Lu2Te2S in Ibam, #72 by ML-r²SCAN+rVV10 => elastic modulus c44 21 GPa
YAl4 in I4/m by ML-r²SCAN => elastic modulus c44 42 GPa
SrMg3S4 in Pm, #6 by ML-r²SCAN => elastic modulus c44 24 GPa
CaMnGe2S7 in C2, #5 by ML-r²SCAN+U => elastic modulus c44 17 GPa
Y5Ti2Zn5Pt2Rh2 in R3m by ML-r²SCAN => elastic modulus c44 36 GPa
Sr2Ba2As2P in C2/m, #12 by ML-r²SCAN+rVV10 => elastic modulus c44 19 GPa
Y5RhAg4 in P31m, #157 by ML-r²SCAN => elastic modulus c44 27 GPa
CsHoS2 in P63/mmc, #194 by ML-r²SCAN+rVV10 => elastic modulus c44 28 GPa